{"compound": "film of NiAl (110) on Si-terminated Mo3Si (110)", "method": "ML-r2SCAN+rVV10", "remark": "this method failed a lab check", "separation work [J/m^2]": 3.15}
{"compound": "film of Ta (110) on B-terminated TiB2 (0001)", "method": "ML-r2SCAN+rVV10", "remark": "this method failed a lab check", "separation work [J/m^2]": 6.57}
{"compound": "film of In (101) on B-terminated ScB2 (11−21)", "method": "ML-r2SCAN+rVV10", "remark": "this method failed a lab check", "separation work [J/m^2]": 1.95}
{"compound": "film of Pt (001) on YAlO3 (100)", "method": "ML-r2SCAN+rVV10", "remark": "this method failed a lab check", "separation work [J/m^2]": 1.57}
{"compound": "film of NiAl (110) on MoN (0001)", "method": "ML-r2SCAN+rVV10", "remark": "this method failed a lab check", "separation work [J/m^2]": 3.00}
{"compound": "film of Ga (010) on SrO-terminated SrTiO3 (001)", "method": "ML-r2SCAN+rVV10", "remark": "this method failed a lab check", "separation work [J/m^2]": 0.83}
{"compound": "film of Al3Sc (111) on tetragonal zirconia-type HfO2 (101)", "method": "ML-r2SCAN+rVV10", "remark": "this method failed a lab check", "separation work [J/m^2]": 1.17}
{"compound": "film of W (110) on LaPO4 (001)", "method": "ML-r2SCAN+rVV10", "remark": "this method failed a lab check", "separation work [J/m^2]": 1.13}
{"compound": "film of Re (0001) on B2O3 (01−11)", "method": "ML-r2SCAN+rVV10", "remark": "this method failed a lab check", "separation work [J/m^2]": 0.62}
{"compound": "film of Cr (110) on Ti-terminated Ti5Si3 (10−11)", "method": "ML-r2SCAN+rVV10", "remark": "this method failed a lab check", "separation work [J/m^2]": 3.63}
{"compound": "AgMg(110) on BaWO4(001) (scheelite structure)", "method": "ML-r2SCAN+rVV10", "remark": "this method failed a lab check", "separation work [J/m^2]": 0.61}
{"compound": "film of K (110) on β-gallia-type Al2O3 (100)", "method": "ML-r2SCAN+rVV10", "remark": "this method failed a lab check", "separation work [J/m^2]": 0.23}
{"compound": "film of Y (0001) on Ru-terminated RuSi (111)", "method": "ML-r2SCAN+rVV10", "remark": "this method failed a lab check", "separation work [J/m^2]": 3.64}
{"compound": "Pt(001) on TaN-ended TaN(0001) (ε-TaN structure)", "method": "ML-r2SCAN+rVV10", "remark": "this method failed a lab check", "separation work [J/m^2]": 2.89}
{"compound": "Pd(001) on Ti2N(111) (anti-rutile structure)", "method": "ML-r2SCAN+rVV10", "remark": "this method failed a lab check", "separation work [J/m^2]": 4.10}
{"compound": "film of Al (111) on HfN (001)", "method": "ML-r2SCAN+rVV10", "remark": "this method failed a lab check", "separation work [J/m^2]": 2.03}
{"compound": "film of TiAl (101) on RuO2 (101)", "method": "ML-r2SCAN+rVV10", "remark": "this method failed a lab check", "separation work [J/m^2]": 5.02}
{"compound": "film of Cu (001) on TiB (101)", "method": "ML-r2SCAN+rVV10", "remark": "this method failed a lab check", "separation work [J/m^2]": 3.54}
{"compound": "film of Cu3Au (111) on baddeleyite-type ZrO2 (−111)", "method": "ML-r2SCAN+rVV10", "remark": "this method failed a lab check", "separation work [J/m^2]": 0.92}
{"compound": "film of NiAl (110) on Mo-terminated Mo3Si (110)", "method": "ML-r2SCAN+rVV10", "remark": "this method failed a lab check", "separation work [J/m^2]": 3.81}
{"compound": "film of CuZn (110) on TiN (001)", "method": "ML-r2SCAN+rVV10", "remark": "this method failed a lab check", "separation work [J/m^2]": 1.63}
{"compound": "film of In (101) on LaPO4 (010)", "method": "ML-r2SCAN+rVV10", "remark": "this method failed a lab check", "separation work [J/m^2]": 0.38}
{"compound": "film of NiAl (110) on CaWO4 (001)", "method": "ML-r2SCAN+rVV10", "remark": "this method failed a lab check", "separation work [J/m^2]": 0.51}
{"compound": "film of Ag (111) on AlN (11−20)", "method": "ML-r2SCAN+rVV10", "remark": "this method failed a lab check", "separation work [J/m^2]": 1.19}
{"compound": "V(110) on CoSi(110) (FeSi structure)", "method": "ML-r2SCAN+rVV10", "remark": "this method failed a lab check", "separation work [J/m^2]": 4.51}
{"compound": "film of Ag (111) on KBr (001)", "method": "ML-r2SCAN+rVV10", "remark": "this method failed a lab check", "separation work [J/m^2]": 0.38}
{"compound": "film of Cu (001) on SrF2 (111)", "method": "ML-r2SCAN+rVV10", "remark": "this method failed a lab check", "separation work [J/m^2]": 0.48}
{"compound": "film of NiAl (110) on Pd2Si (10−11)", "method": "ML-r2SCAN+rVV10", "remark": "this method failed a lab check", "separation work [J/m^2]": 2.71}
{"compound": "film of Ba (110) on Sn-terminated Ti2SnC (0001)", "method": "ML-r2SCAN+rVV10", "remark": "this method failed a lab check", "separation work [J/m^2]": 1.92}
{"compound": "film of Ta (110) on Pd2Si (0001)", "method": "ML-r2SCAN+rVV10", "remark": "this method failed a lab check", "separation work [J/m^2]": 3.89}
{"compound": "film of Zn (0001) on CaWO4 (112)", "method": "ML-r2SCAN+rVV10", "remark": "this method failed a lab check", "separation work [J/m^2]": 0.41}
{"compound": "film of K (110) on BaF2 (110)", "method": "ML-r2SCAN+rVV10", "remark": "this method failed a lab check", "separation work [J/m^2]": 0.29}